CuFeMgY₂ [P4/mbm, No. 127]; ML-DFT-r2SCAN; bulk modulus K: 59 GPa
Ni₄GdSmB₄ [Fm3̄m, No. 225]; ML-DFT-r2SCAN; bulk modulus K: 165 GPa
CaMgSb₃Au [P4mm, No. 99]; ML-DFT-r2SCAN; bulk modulus K: 50 GPa
Sn₂ZrSr₉Se₇S₆ [P1̄, No. 2]; ML-DFT-r2SCAN; bulk modulus K: 46 GPa
Mo₅Nb₂Ta [I4/mmm, No. 139]; ML-DFT-r2SCAN; bulk modulus K: 243 GPa
IrV₆Ge [Pm3̄, No. 200]; ML-DFT-r2SCAN; bulk modulus K: 225 GPa
AgGaO₂ (silver gallate) [R3̄m, No. 166]; ML-r2SCAN+U; bulk modulus K: 160 GPa
Pt₅Ta [P6₃22, No. 182]; ML-DFT-r2SCAN; bulk modulus K: 275 GPa